Machine-learning estimates, not calculations

[estimated HSE06] baddeleyite-type HfO2, Cd substitutional on Hf next to a H interstitial defect (Cd_Hf–H_i): pair binding energy (positive = bound) for neutral defects = 5.09 eV
[ML-predicted HSE06] cubic ZnSe, Ge substitutional on Zn next to a Mn substitutional on Zn (Ge_Zn–Mn_Zn) (remark: shallow levels aren't counted): (0/-) charge transition level above the VBM = 1.93 eV
[surrogate HSE06] beta-Si3N4 in P63/m, N monovacancy next to a Mn interstitial defect (V_N–Mn_i) (remark: shallow levels aren't counted): (+/0) charge transition level above the VBM = 2.35 eV
[ML-HSE06] alpha-SnO in P4/nmm, P on Sn's site next to Re on Sn's site: pair binding energy (positive = bound) for neutral defects = 0.9 eV
[ML-predicted HSE06] ceria (CeO2), Mo substitutional on Ce next to a N interstitial defect (Mo_Ce–N_i): pair binding energy (positive = bound) for (Mo_Ce-N_i)^{4+} formed from Mo_Ce^{2+} + N_i^{2+} = 0.1 eV
[estimated HSE06] monoclinic ZrO2, Se substitutional on O next to a H interstitial defect (Se_O–H_i): pair binding energy (positive = bound) for (Se_O-H_i)^{5+} formed from Se_O^{4+} + H_i^{+} = -0.38 eV
[estimated r2SCAN] CdTe in F-43m, Zr migration by the vacancy mechanism, zinc-blende, on Cd's site, paired with a vacancy of Cd, charge 0: migration barrier = 1.26 eV
[ML-estimated HSE06] MgO in Fm-3m, diffusion of the Y_Mg-V_Mg complex, rock-salt, q=-1: migration barrier = 2.77 eV
[ML-estimated HSE06] HfSiO4 in I41/amd, Ag substitutional on Hf next to a Mg substitutional on Hf (Ag_Hf–Mg_Hf) (remark: shallow levels aren't counted): (2-/3-) charge transition level above the VBM = 1.59 eV
[ML-predicted HSE06] anatase TiO2, Ca substitutional on Ti next to a Mg substitutional on Ti (Ca_Ti–Mg_Ti): pair binding energy (positive = bound) for (Ca_Ti-Mg_Ti)^{0} formed from Ca_Ti^{0} + Mg_Ti^{0} = 0.76 eV
[surrogate r2SCAN] Y2O3 in Ia-3, Hf migration by the interstitial mechanism, bixbyite, charge +4: migration barrier = 2.15 eV
[ML-HSE06] Sc2O3 in Ia-3, Cd hopping between interstitial positions, bixbyite, q=+2: migration barrier = 1.25 eV